amorphous S12Sb16Se12Te60 / ML-r2SCAN+rVV10 (remark: a learned potential made the glass) / density: 5.40 g/cm³
monolayer MoSi2N4 contacted by ZrC(100) / ML-r2SCAN+rVV10 with HSE06 band edges (remark: this method failed a lab check) / electron barrier: 0.18 eV
MgInNS [Pmm2] / ML-DFT-r2SCAN / bulk modulus: 88 GPa
Ga2AsP(001)/Zr2Rh interface / ML-DFT-r2SCAN / interface energy: -0.50 J/m²
Pd2B on 4H-SiC(0001) / ML-r2SCAN with HSE06 band edges (remark: this method failed a lab check) / electron barrier: 1.57 eV
Cd14GeSe16 [#121] / ML-r2SCAN+rVV10, quasi-harmonic to first order / mean linear thermal expansion at 300 K by r2SCAN: 4.5 10⁻⁶/K
interface of In0.625Al0.25Ga0.125P with Si1−xGex (x = 0.125) grown on Si(001) / ML-HSE06 with spin–orbit coupling (remark: this method failed a lab check) / hole barrier from the first layer into the second: -0.12 eV
LiZr10CoPd10Pb10 [C222] / ML-DFT-PBEsol / bulk modulus: 122 GPa
Th10AlCr2Pb6 [#38] / ML-DFT-r2SCAN / shear modulus: 33.3 GPa
Ba2La2O5 [C2/m], (001) surface / ML-r2SCAN+rVV10 / surface energy: 0.77 J/m2
Sn2ZnI6 [#14] / ML-DFT-r2SCAN / estimated band gap: 2.71 eV
BiAlO3 [#161], neutral Bi vacancy, at the Bi-rich extreme / ML-r2SCAN+U / formation energy: 6.80 eV
TmNi2Ge2 [#139], neutral Ni vacancy, at the Ni-rich extreme / ML-DFT-r2SCAN / formation energy: 0.84 eV
SrAg2MgF6 [#14] / ML-DFT-r2SCAN (remark: without LO-TO splitting) / highest zone-center phonon frequency: 475 cm-1
Cd2NiAl2GeO8(100) surface [#26] / ML-r2SCAN+U / surface energy: 1.28 J/m2
Ag alloyed with Na (T = 550 K) / ML-DFT-r2SCAN / free energy of segregation to grain boundaries: -0.26 eV
MnRuSi(021) surface [#15] / ML-RPBE / adsorption energy of C by RPBE: 2.10 eV
Y2Sc6GaCoRu7 [Immm] / ML-DFT-r2SCAN / formation energy: -0.49 eV/atom
interface of AlxGa1−xSb (x = 0.875) with Al0.625Ga0.375As0.4375Sb0.5625 grown on AlSb(001) / ML-HSE06 with spin–orbit coupling (remark: this method failed a lab check) / electron barrier from the first layer into the second: -0.35 eV
LuCoBi2W3O15 [#13] / ML-DFT-r2SCAN / electronic permittivity by r2SCAN: 5.70
crystalline AuZr deposited on a-ZrO2, with 7 interfacial O atoms per nm² / ML-DFT-r2SCAN (remark: a learned potential made the glass; this method failed a lab check) / effective work function: 3.79 eV
NaMgZnAlS4 [#112] / ML-r2SCAN+rVV10 / mean lattice thermal conductivity with one isotope of each element at 300 K by the Boltzmann equation in r2SCAN: 5.3 W/(m K)
amorphous Ca0.53Al0.47O1.235 / ML-DFT-r2SCAN (remark: a learned potential made the glass) / static dielectric constant: 10.9
PtBe deposited on a-HfO2 / ML-DFT-r2SCAN (remark: a learned potential made the glass; this method failed a lab check) / effective work function: 4.13 eV